Estimated by a model fitted to DFT

According to ML-predicted HSE06, the Co_i-Co_i complex in diamond cubic Si has a complex binding energy for total charge +2 of -0.26 eV.

According to ML-estimated HSE06, La on C's site next to P on C's site in 4H-SiC (remark: shallow levels aren't counted) has a E(+2/+1) − E_VBM of 1.27 eV.

According to estimated HSE06, a complex of one O atom in place of a host N atom and Sn occupying one Al site at nearest-neighbour separation in wurtzite AlN has a neutral binding energy of 2.97 eV.

At the estimated HSE06 level, a complex of barium replacing a zirconium atom and nickel replacing a zirconium atom in monoclinic ZrO2 (P21/c) (remark: shallow levels aren't counted) shows a distance of the 0/-1 level below the conduction band of 3.67 eV.

According to surrogate HSE06, Lu on Hf's site next to interstitial O in HfO2 (Pca21) (remark: shallow levels aren't counted) has a thermodynamic +1/-1 level above the valence band of 1.16 eV.

At the estimated HSE06 level, As on O's site next to interstitial H in rutile TiO2 shows a binding energy in the neutral charge state of 1.56 eV.

According to ML-estimated HSE06, the 1NN complex of an interstitial Li atom with Ga substituting for Hf in HfZrO4 (Pc) (an ordered alloy) (remark: shallow levels aren't counted) has a 0/-2 level, VBM-referenced of 5.1 eV.

According to surrogate HSE06, Ge_Mg bound to a nearest-neighbour Mg vacancy [-2] in rock-salt MgO has a diffusion barrier of 2.24 eV.